Surrogate-model predictions (not simulated directly):

With ML-r2SCAN meta-GGA, we obtain for La2Pb3GaGe4 [Pmma, #51] a volume-normalized absorption cross section of a small nanosphere in water (400–700 nm) of 11.8 μm²/μm³.